# A fitted model's guesses for real and hypothetical materials (not first-principles results)

With ML-HSE06 + spin-orbit coupling, we obtain for a ZnS₀.₀₆₂₅Te₀.₉₃₇₅/In₀.₆₂₅Al₀.₃₇₅As heterostructure, (001) orientation, at the in-plane lattice constant of ZnS₀.₀₆₂₅Te₀.₉₃₇₅ (remark: this method failed a lab check) a conduction band offset of In₀.₆₂₅Al₀.₃₇₅As with respect to ZnS₀.₀₆₂₅Te₀.₉₃₇₅ of -0.99 eV.

With ML-HSE06 + spin-orbit coupling, we obtain for an In₀.₄₃₇₅Ga₀.₅₆₂₅Sb/In₀.₁₂₅Ga₀.₈₇₅Sb heterostructure, (001) orientation, at the in-plane lattice constant of InAs₀.₆₈₇₅Sb₀.₃₁₂₅ (remark: this method failed a lab check) a conduction band offset of In₀.₁₂₅Ga₀.₈₇₅Sb with respect to In₀.₄₃₇₅Ga₀.₅₆₂₅Sb of 0.00 eV.

With ML-HSE06 + spin-orbit coupling, we obtain for an Al₀.₇₅Ga₀.₂₅Sb/In₀.₃₇₅Ga₀.₆₂₅As₀.₈₁₂₅P₀.₁₈₇₅ heterostructure, (001) orientation, at the in-plane lattice constant of InP (remark: this method failed a lab check) a conduction band offset of In₀.₃₇₅Ga₀.₆₂₅As₀.₈₁₂₅P₀.₁₈₇₅ with respect to Al₀.₇₅Ga₀.₂₅Sb of -0.75 eV.

Calculations on an Al₀.₁₈₇₅Ga₀.₈₁₂₅As/InAs₀.₃₇₅P₀.₆₂₅ heterostructure, (001) orientation, at the in-plane lattice constant of GaAs with ML-HSE06 + spin-orbit coupling (remark: this method failed a lab check) yield a conduction band offset of InAs₀.₃₇₅P₀.₆₂₅ with respect to Al₀.₁₈₇₅Ga₀.₈₁₂₅As of -0.44 eV.

Calculations on Si0.40625Ge0.59375/ZnS0.1875Se0.8125 on Si0.25Ge0.75(001) with ML-HSE06 + spin-orbit coupling (remark: this method failed a lab check) yield a conduction band offset of ZnS₀.₁₈₇₅Se₀.₈₁₂₅ with respect to Si₀.₄₀₆₂₅Ge₀.₅₉₃₇₅ of 0.13 eV.

Calculations on In0.1875Ga0.8125As/In0.1875Al0.0625Ga0.75As on GaAs(001) with ML-HSE06 + spin-orbit coupling (remark: this method failed a lab check) yield a conduction band offset of In₀.₁₈₇₅Al₀.₀₆₂₅Ga₀.₇₅As with respect to In₀.₁₈₇₅Ga₀.₈₁₂₅As of 0.06 eV.

Calculations on a GaAs₀.₇₅Sb₀.₂₅/In₀.₃₁₂₅Ga₀.₆₈₇₅P heterostructure, (001) orientation, at the in-plane lattice constant of InP with ML-HSE06 + spin-orbit coupling (remark: this method failed a lab check) yield a conduction band offset of In₀.₃₁₂₅Ga₀.₆₈₇₅P with respect to GaAs₀.₇₅Sb₀.₂₅ of 0.27 eV.

With ML-HSE06 + spin-orbit coupling, we obtain for a ZnS₀.₈₇₅Se₀.₁₂₅/ZnS₀.₉₃₇₅Te₀.₀₆₂₅ heterostructure, (001) orientation, at the in-plane lattice constant of GaP (remark: this method failed a lab check) a conduction band offset of ZnS₀.₉₃₇₅Te₀.₀₆₂₅ with respect to ZnS₀.₈₇₅Se₀.₁₂₅ of -0.02 eV.

Calculations on a Cd₀.₃₁₂₅Mg₀.₆₈₇₅Te/Cd₀.₃₁₂₅Mg₀.₆₈₇₅S₀.₁₈₇₅Te₀.₈₁₂₅ heterostructure, (001) orientation, at the in-plane lattice constant of CdTe with ML-HSE06 + spin-orbit coupling (remark: this method failed a lab check) yield a conduction band offset of Cd₀.₃₁₂₅Mg₀.₆₈₇₅S₀.₁₈₇₅Te₀.₈₁₂₅ with respect to Cd₀.₃₁₂₅Mg₀.₆₈₇₅Te of -0.24 eV.

With ML-HSE06 + spin-orbit coupling, we obtain for an In₀.₃₁₂₅Ga₀.₆₈₇₅As/AlAs₀.₅Sb₀.₅ heterostructure, (001) orientation, at the in-plane lattice constant of GaAs (remark: this method failed a lab check) a conduction band offset of AlAs₀.₅Sb₀.₅ with respect to In₀.₃₁₂₅Ga₀.₆₈₇₅As of 0.34 eV.

Calculations on a Zn₀.₅₆₂₅Cd₀.₄₃₇₅S/Al₀.₆₈₇₅Ga₀.₃₁₂₅As₀.₈₇₅P₀.₁₂₅ heterostructure, (001) orientation, at the in-plane lattice constant of GaAs with ML-HSE06 + spin-orbit coupling (remark: this method failed a lab check) yield a conduction band offset of Al₀.₆₈₇₅Ga₀.₃₁₂₅As₀.₈₇₅P₀.₁₂₅ with respect to Zn₀.₅₆₂₅Cd₀.₄₃₇₅S of 0.54 eV.

Calculations on a Si₀.₈₇₅Sn₀.₁₂₅/Al₀.₆₂₅Ga₀.₃₇₅As₀.₅₆₂₅P₀.₄₃₇₅ heterostructure, (001) orientation, at the in-plane lattice constant of AlAs with ML-HSE06 + spin-orbit coupling (remark: this method failed a lab check) yield a conduction band offset of Al₀.₆₂₅Ga₀.₃₇₅As₀.₅₆₂₅P₀.₄₃₇₅ with respect to Si₀.₈₇₅Sn₀.₁₂₅ of 0.34 eV.